These calculated values have been blurred a little, so none is exact.

This section concerns Aem2 Bi2TeO5(100) on Fm-3m Rb2Se(110), whose hole barrier from the film into the substrate in approximate r²SCAN+rVV10 with HSE06 band edges is -1.23 eV.
Entry for the AgInS₂(101) (I4̄2d)/WSe₂(0001) (P6₃/mmc) heterointerface: approximate r²SCAN+rVV10 with HSE06 band edges hole barrier from the film into the substrate = -0.96 eV.
In the case of the As₂Te₃(100) (C2/m)/BaH₂(001) (Pnma) heterointerface, the hole barrier from the film into the substrate from approximate r²SCAN+rVV10 with HSE06 band edges is about 0.81 eV.
Going by approximate r²SCAN+rVV10 with HSE06 band edges, the hole barrier from the film into the substrate for the AgCd₂GaS₄(010) (Pmn2₁)/AgAuF₄(112) (I4/mcm) heterointerface should be 0.52 eV.
For the ZnTiO₃(0001) (R3̄)/GeSe(100) (Pnma) heterointerface, we find the approximate r²SCAN+rVV10 with HSE06 band edges hole barrier from the film into the substrate to be about -2.2 eV.
With exchange and correlation described by approximate r²SCAN+rVV10 with HSE06 band edges, the hole barrier from the film into the substrate for the AlSb(100) (F4̄3m)/BaO₂(001) (I4/mmm) heterointerface is 1.48 eV.
Based on approximate r²SCAN+rVV10 with HSE06 band edges, the hole barrier from the film into the substrate for P42/nmc HfO2(001) on R-3m RbLaSe2(11-20) is estimated at about -3.21 eV.
We consider the BaTiO₃(100) (Amm2)/CaSe(100) (Fm3̄m) heterointerface, for which the approximate r²SCAN+rVV10 with HSE06 band edges hole barrier from the film into the substrate is about -2.89 eV.
Entry for F-43m CdTe(100) on P4/nmm PbBrF(001): approximate r²SCAN+rVV10 with HSE06 band edges hole barrier from the film into the substrate = 2.39 eV.
Modelling P63/mmc CuScO2(11-20) on P-4m2 AlGaAs2(001) [zincblende (100)] with approximate r²SCAN+rVV10 with HSE06 band edges, one finds that the hole barrier from the film into the substrate is -1.34 eV.
The table lists the approximate r²SCAN+rVV10 with HSE06 band edges hole barrier from the film into the substrate for the BaTiO₃(110) (P4mm)/BiFeO₃(112̄0) (R3c) heterointerface as about -0.31 eV.
For the MoO₃(100) (Pnma)/P(010) (Cmce) heterointerface, the approximate r²SCAN+rVV10 with HSE06 band edges hole barrier from the film into the substrate is about -2.7 eV.
For P63/mmc Li3As(0001) on F-43m ZnS(110), the hole barrier from the film into the substrate expected from approximate r²SCAN+rVV10 with HSE06 band edges is 1.9 eV.
For the hole barrier from the film into the substrate of P41212 SiO2(101) on I-42d AgAlS2(110), approximate r²SCAN+rVV10 with HSE06 band edges yields -2.77 eV.
The approximate r²SCAN+rVV10 with HSE06 band edges functional places the hole barrier from the film into the substrate for the CaF₂(111) (Fm3̄m)/KCuO₂(010) (Cmcm) heterointerface at -4.72 eV.
The hole barrier from the film into the substrate for the ZrSe₃(001) (P2₁/m)/LaCrO₃(001) (Pnma) heterointerface, according to approximate r²SCAN+rVV10 with HSE06 band edges, is 0.00 eV.
